Estimates, from a fitted model

For each compound: ML-estimated thermal conductivity [W m⁻¹ K⁻¹]; ML-estimated enthalpy of formation ΔH_f [eV/atom]; ML-estimated Debye temperature Θ_D [kelvin]; ML-estimated volume per atom [Å³]
Ta4Al0.95Ga0.05C3 (P63/mmc, #194): 20.8, -0.63, 450, 12.6
CuMgBi: 25.9, -0.17, 226, 21
Co3Si2Se6 (P-31c, #163): 2.70, -0.44, 235, 19.8
In2Sr3As4: 1.50, -0.94, 237, 28
GaKS2: 2.77, -1.26, 249, 25
CoZrP: 9.6, -1.19, 529, 14.0
EuFe2Se4: 1.89, -0.91, 190, 23
Na3AsSe4 (I-43m): 0.90, -0.81, 178, 25